* Cu5O4 in #2: ML-r²SCAN+U valence-band hole effective mass 2.66 m₀
* CaLaMgTaO6 in #2: ML-DFT (r2SCAN) valence-band hole effective mass 4.2 m₀